# Machine-learning estimates for possibly hypothetical materials (not calculations)

| Formula | Symmetry | System | Method | Remark | Result |
|---|---|---|---|---|---|
| tetragonal Rb2KCd2Cl7 | I4/mmm | calculated at 300 K | ML-r2SCAN+rVV10 | - | 4ph percentage of the scattering rate of heat-carrying modes 24.7 |
| CsCeSiTe4 | P212121 | - | ML-r2SCAN+rVV10 | - | energy separation to the next valence band of the same spin 0.001 eV |
| monoclinic Hf2Mg3Ti2GeO13 | P21 | - | ML-DFT (r2SCAN) | - | volume 10.8 Å3/atom |
| tetragonal Ti10Tl3In2Au15 | P-4b2 | - | ML-DFT (r2SCAN) | - | C44 42.7 GPa |
| CrP3O9 | C2/c | - | ML-DFT (r2SCAN) | - | dE_g/dP 50 meV/GPa |
| WP2(010) on top of MgB2(0001), fit 2 | - | - | ML-r2SCAN+rVV10 | - | shortest interatomic distance across the interface 2.00 Å |
| hexagonal Ga37As17N17 | P-62m | - | ML-r2SCAN+rVV10 | - | spectral position of the reflectivity minimum 602 nm |
| Tc3C2 | Cmcm | - | ML-DFT (r2SCAN) | - | best-axis ρλ 7.8 ×10⁻¹⁶ Ω m² |
| tetragonal Al3VO6 | P4122 | - | ML-r2SCAN+U shifted to the HSE06 gap | - | RI at 589 nm 1.84 |
| monoclinic Mg6AgIn | P21/c | - | ML-DFT (r2SCAN) | - | lowest plasmon energy 10.8 eV |
| monoclinic MgMnF5 | P21/c | - | ML-r2SCAN+U | - | energy of the next same-spin conduction band above the lowest conduction band 0.01 eV |
| tetragonal Si3Rh2Cl7 | I4/mmm | - | ML-DFT (r2SCAN) | - | Re ε_r at 633 nm wavelength 5.2 |
| tetragonal Ba4AlCrSnS8 | I4 | - | ML-r2SCAN+rVV10 | - | mass-specific isochoric heat capacity at 298 K 0.346 J/g·K |
| C2Ge2AgClN2S2 | P212121 | - | ML-r2SCAN+rVV10 shifted to the HSE06 gap | - | refractive index in the long-wavelength limit 2.16 |
| tetragonal YBiS | I4/mmm | - | ML-r2SCAN+rVV10 | probably metallic, and in good metals electrons carry most of the heat | κ_ph,min 0.574 W/m-K |
| triclinic Sb8Se3S9 | P-1 | - | ML-HSE06+D3 | - | predicted E_g (with SOC) 1.58 eV |
| monoclinic Sr4Cu2Al3 | C2/m | - | ML-DFT (r2SCAN) | - | absorption cross section per unit volume of a small sphere in water from 700 to 1350 nm 6.44 μm²/μm³ |
| Ni2CuRu8 | C2/m | - | ML-DFT (r2SCAN) | - | lowest plasmon energy 10.8 eV |
| Al0.1875In0.8125P/Ga0.9375In0.0625As heterojunction, pseudomorphic on InP(001) | - | - | ML-HSE06 + spin-orbit coupling | - | predicted energy gap of the first layer 1.68 eV |
| trigonal YScNpO6 | P-31c | manganese at the yttrium position, under the most favorable growth conditions for the defect | ML-r2SCAN with HSE06 band edges | further charges may be stable | energy of formation for net charge +1 with the electron chemical potential at the VBM -0.10 eV |
| AgF2 | Pbca | - | ML-DFT (r2SCAN) | - | volume 13.8 Å3/atom |
| trigonal RhPd2Ga2 | P-3m1 | - | ML-DFT (r2SCAN) | - | C13 118 GPa |
| monoclinic C7H8KIO3 | P21/c | - | ML-r2SCAN+rVV10 | - | inverse volume compressibility 11 GPa |
| hexagonal Ta6Ni4Ge5Mo3 | P-62m | - | ML-DFT (r2SCAN) | - | predicted E_g (with SOC) 0.00 eV |
| trigonal AgUCl6 | P-31m | - | ML-r2SCAN+rVV10 shifted to the HSE06 gap | - | predicted E_onset − E_g 0.136 eV |
| monoclinic Fe3Pt2O8 | P21/c | - | ML-r2SCAN+U | - | energy separation to the next valence band of the same spin 0.040 eV |
| monoclinic Ra3Zr2Co4SiTeO17 | C2/m | - | ML-r2SCAN+U and HSE06 | - | electronic polarisability 45.9 Å³ per formula unit |
| triclinic MgZn3Fe3CoAs8O28 | P1 | - | ML-r2SCAN+U+rVV10 | - | m*_h,∥c 23.6 m₀ |
| Ca24La6Co11Si6 | Cmme | - | ML-DFT (r2SCAN) | - | highest magnetic moment on any atom 1.62 μ_B |
| tetragonal ScMoRu2 | P4/mmm | - | ML-DFT (r2SCAN) | - | best-axis ρλ 8.7 ×10⁻¹⁶ Ω m² |
| AgIn(MoS4)2 | P-1 | - | ML-GW (G₀W₀@r2SCAN) | - | predicted E_g^dir (with SOC) 1.76 eV |
| orthorhombic WMoO4 | Cmmm | - | ML-r2SCAN+U | - | mass-specific isochoric heat capacity at 298 K 0.324 J/g·K |